| crystal | space group | case | theory | remark | result |
|---|---|---|---|---|---|
| (110)-oriented PdAu3 surface | Pm-3m | - | an ML model of the study of adsorption in HSE06 (starting from r2SCAN's structures) | - | DFT-HSE06 adsorption energy of atomic oxygen 2.5 eV |
| NaSbO3/KTaO3 interface grown on AgNbO3(001) | - | - | an ML model of a dielectric-dependent hybrid + SOC | this method failed a lab check | conduction band offset of KTaO3 with respect to NaSbO3 1.1 eV |
| AgZnInSe3 | Cc | - | ML-HSE06 hybrid DFT | - | formation enthalpy -0.6 eV atom⁻¹ |
| TiMg3 | P3m1 | - | ML-r2SCAN meta-GGA | - | estimated electronic band gap 0.0 eV |
| Na6Y3Si4Sb3Se18 | P21/c | at 300 K | ML-r2SCAN meta-GGA | - | phonon thermal conductivity of the isotopically pure crystal 0.5 W/m·K |
| NiHfBr6 | P-31c | - | ML-r2SCAN+U+rVV10 | - | formation enthalpy -1.2 eV atom⁻¹ |
| Y4TaInAl2 | R-3m | - | ML-r2SCAN meta-GGA | - | estimated electronic band gap 0.0 eV |
| tetragonal GeO2(100) on an orthorhombic Sb2S3(100) substrate | - | - | ML-r2SCAN+rVV10 | this method failed a lab check | work of separation 0.3 J/m2 |
| In0.4375Ga0.5625As0.625P0.375/Al0.875Ga0.125As0.25P0.75 interface grown on In0.125Ga0.875As(001) | - | - | ML-HSE06 + SOC | this method failed a lab check | valence band offset of In0.4375Ga0.5625As0.625P0.375 with respect to Al0.875Ga0.125As0.25P0.75 0.6 eV |
| HfMnV12In2 | P-3m1 | - | ML-r2SCAN, quasi-harmonic to first order | - | average linear CTE at 300 K (r2SCAN) 10 ppm/°C |
| amorphous In0.68Sr0.16Si0.16O1.5 | - | - | ML-r2SCAN meta-GGA | a learned potential made the glass | static dielectric constant ε_0 14 |
| (10-11)-oriented ErMgCd surface | P-62m | - | ML-r2SCAN meta-GGA | - | work function 3.5 eV |
| zinc-blende magnesium sulfide | - | neutral point defect V_S, S-rich | ML-r2SCAN+rVV10 | - | formation energy E_f 4.9 eV |
| Sr2InTaO6 | Fm-3m | point defect V_O | ML-r2SCAN with HSE06 band edges | further charges may be stable | charge-state transition level (+/0) referenced to the VBM 3.1 eV |
| Hg2BN2F | Pnma | point defect N_F | ML-HSE06 hybrid DFT | further charges may be stable | charge-state transition level (0/-) referenced to the VBM 1.5 eV |
| AgPbSbSe3 | Imm2 | neutral Ag vacancy, Ag-rich | ML-r2SCAN+rVV10 | - | formation energy E_f 0.1 eV |
| monolayer PtS2 on Ru(0001) | - | - | ML-r2SCAN+rVV10 | - | energy per unit area to separate the interface into unrelaxed slabs 2.0 J/m2 |
| V5AuC2 | Immm | - | ML-r2SCAN meta-GGA | - | B_0 218 GPa |
| C8H8BrNO | P-1 | point defect Ca_i | ML-HSE06 hybrid DFT | further charges may be stable | charge-state transition level (+/0) referenced to the VBM 3.0 eV |
| Hf3TiO8 | I-42m | Nb on Hf's site | ML-r2SCAN with HSE06 band edges | further charges may be stable | charge-state transition level (+/0) referenced to the VBM 3.9 eV |
| (10-12)-oriented Hf2Fe3Co surface | P63/mmc | - | ML-RPBE | - | DFT (RPBE) adsorption energy for O* -2.4 eV |
| β-AlIn0.25Ga0.75O3/β-Ga2O3 interface grown on β-Al1.25Ga0.75O3(010) | - | - | an ML model of a dielectric-dependent hybrid + SOC | this method failed a lab check | valence band offset of β-AlIn0.25Ga0.75O3 with respect to β-Ga2O3 0.0 eV |
| P6/mmm ThNi2(10-10) on Pnma MoO3(100) | - | - | ML-r2SCAN+rVV10 with HSE06 band edges | this method failed a lab check | n-type Schottky barrier height 0.1 eV |
| amorphous Si0.04As0.33Te0.63 | - | - | ML-r2SCAN with HSE06's shift | a learned potential made the glass; this method failed a lab check | estimated Tauc gap 0.7 eV |
| ZnAl10O16 | R3m | point defect In_Zn | ML-HSE06 hybrid DFT | further charges may be stable | charge-state transition level (0/-) referenced to the VBM 6.1 eV |
| AlGaP (81.25% Al)/Al0.625Ga0.375As0.0625P0.9375 interface grown on GaAs(001) | - | - | ML-HSE06 + SOC | this method failed a lab check | conduction band offset of Al0.625Ga0.375As0.0625P0.9375 with respect to Al0.8125Ga0.1875P 0.1 eV |
| Ra2Y4ZnB2O12 | Pmmn | - | ML-r2SCAN meta-GGA | - | hole eff. mass 2.8 m_e |
| crystalline Ru3Rh gate electrode on amorphous Al2O3 | - | - | ML-r2SCAN meta-GGA | a learned potential made the glass; this method failed a lab check | effective gate work function φ_m,eff 4.9 eV |
| Ca3Y10Ag18Rh5 | F-43m | - | ML-r2SCAN meta-GGA | - | unscreened plasma frequency 2.7 eV |
| Mo(111)/ML WSi2N4 | - | - | ML-r2SCAN+rVV10 with HSE06 band edges | this method failed a lab check | n-type Schottky barrier height 0.3 eV |
| (110)-oriented Ru3Zn2 surface | I4/mmm | - | ML-r2SCAN meta-GGA | - | surface formation energy 1.9 J/m2 |
| Ag3Cr3SbN8 | R-3m | - | ML-r2SCAN meta-GGA | - | estimated electronic band gap 0.0 eV |